Approximate values from a learned model for materials that may not exist (not calculations):

Ba2GePbSe3S3 (No. 4)
functional: ML-r2SCAN+rVV10
conduction-band effective mass: 0.6 m0

C4H10CdN6OSe2 (No. 13)
functional: ML-r2SCAN+rVV10
conduction-band effective mass: 2.2 m0

NiV2Te2O10 (P-1)
functional: ML-DFT (r2SCAN)
conduction-band effective mass: 5 m0

W2AlCsO8 (No. 63)
functional: ML-r2SCAN+U
conduction-band effective mass: 3 m0

FeCa2Li4SiO8 (No. 111)
functional: ML-r2SCAN+U
conduction-band effective mass: 5 m0

NaGaF4 (Pbcn)
functional: ML-DFT (r2SCAN)
conduction-band effective mass: 0.6 m0

Bi2OBr8 (No. 12)
functional: ML-r2SCAN+rVV10
conduction-band effective mass: 1.1 m0

CsNb4Br11 (Pmma)
functional: ML-r2SCAN+rVV10
conduction-band effective mass: 3 m0

PaSc2Cs2S6 (No. 12)
functional: ML-r2SCAN+rVV10
conduction-band effective mass: 1.2 m0

C10H12Br6N4O (Cmm2)
functional: ML-r2SCAN+rVV10
conduction-band effective mass: 5 m0

Sn2GaAgCl6 (No. 2)
functional: ML-r2SCAN+rVV10
conduction-band effective mass: 0.8 m0

Sc4VGe4Sb3O24 (P42nm)
functional: ML-DFT (r2SCAN)
conduction-band effective mass: 5 m0

Rb3BeH5 (I4/mcm)
functional: ML-DFT (r2SCAN)
conduction-band effective mass: 1.0 m0

ZnSr(SO3)2 (C2/c)
functional: ML-DFT (r2SCAN)
conduction-band effective mass: 2.1 m0

Ge20H19NO4Se (No. 1)
functional: ML-r2SCAN+rVV10
conduction-band effective mass: 1.0 m0

ScHPa2O7·3H2O (No. 41)
functional: ML-r2SCAN+rVV10
conduction-band effective mass: 18 m0